Machine-learning estimates, not calculations

* baddeleyite-type ZrO2 (001)–Na (110) interface: ML-estimated r²SCAN+rVV10 (remark: this method failed a lab check: a work of adhesion's change between two substrates) work of separation W_sep 0.78 J/m²
* Sr3Ti2O7 (001)/LiCl (100): ML-estimated r²SCAN+rVV10 work of separation W_sep 0.52 J/m²
* La2SiO5 (−101)–Ca (111) interface: ML-estimated r²SCAN+rVV10 (remark: this method failed a lab check: a work of adhesion's change between two substrates) work of separation W_sep 1.01 J/m²
* TaC (100)/Bi2O2Te (101): ML-estimated r²SCAN+rVV10 (remark: this method failed a lab check: work of separation) work of separation W_sep 0.75 J/m²
* Mg (0001)/MnIr (101): ML-estimated r²SCAN+rVV10 work of separation W_sep 2.77 J/m²
* Pnma MoGe2(100) on P63/mmc CrSb(0001): ML-estimated r²SCAN+rVV10 work of separation W_sep 2.68 J/m²
* Cu3Au (110)/Sb2S3 (101): ML-estimated r²SCAN+rVV10 (remark: this method failed a lab check: work of separation) work of separation W_sep 1.37 J/m²
* HfH2 (101)/LaN (100): ML-estimated r²SCAN+rVV10 (remark: this method failed a lab check: work of separation) work of separation W_sep 1.39 J/m²
* TaIr3 (100)/FeB (210): ML-estimated r²SCAN+rVV10 work of separation W_sep 5.53 J/m²
* Ta (111)/CoGa (111): ML-estimated r²SCAN+rVV10 work of separation W_sep 5.08 J/m²
* NiSb2 (010)/Sb2S3 (101): ML-estimated r²SCAN+rVV10 (remark: this method failed a lab check: work of separation) work of separation W_sep 0.51 J/m²
* Nb3Se4 (10-10)/SiO2 (110) (I-42d): ML-estimated r²SCAN+rVV10 (remark: this method failed a lab check: work of separation) work of separation W_sep 1.2 J/m²
* P63/mmc Cr2AlC(10-10) on Cmcm ScSi(111): ML-estimated r²SCAN+rVV10 work of separation W_sep 2.08 J/m²
* TiSi (110)/tetragonal ZrO2 (100): ML-estimated r²SCAN+rVV10 (remark: this method failed a lab check: work of separation) work of separation W_sep 1.66 J/m²
* R-3m Pt3Te4(0001) on I4/m Ta4N5(001): ML-estimated r²SCAN+rVV10 work of separation W_sep 1.19 J/m²
* SmSF (001)/AlNbO4 (001): ML-estimated r²SCAN+rVV10 work of separation W_sep 0.42 J/m²
* SrSnO3 (001)/orthorhombic CsPbBr3 (010): ML-estimated r²SCAN+rVV10 work of separation W_sep 0.67 J/m²
* I4/mcm AgAuF4(110) on Cc Ga2Se3(010): ML-estimated r²SCAN+rVV10 work of separation W_sep 0.79 J/m²
* I4/mcm W5Si3(101) on Pm-3m YbIn(111): ML-estimated r²SCAN+rVV10 work of separation W_sep 2.78 J/m²
* Sr-terminated SrZrO3 (101)–La (001) interface: ML-estimated r²SCAN+rVV10 (remark: this method failed a lab check: a work of adhesion's change between two substrates) work of separation W_sep 1.04 J/m²
* Sr2NBr (0001)/SnSe2 (0001): ML-estimated r²SCAN+rVV10 work of separation W_sep 0.15 J/m²
* MgB2 (10-11)/KDyS2 (10-14): ML-estimated r²SCAN+rVV10 (remark: this method failed a lab check: work of separation) work of separation W_sep 0.98 J/m²
* Tm (10-11)/tetragonal ZrO2 (101): ML-estimated r²SCAN+rVV10 (remark: this method failed a lab check: work of separation) work of separation W_sep 2.47 J/m²
* LiPd (10-11)/BaO (100): ML-estimated r²SCAN+rVV10 (remark: this method failed a lab check: work of separation) work of separation W_sep 1.1 J/m²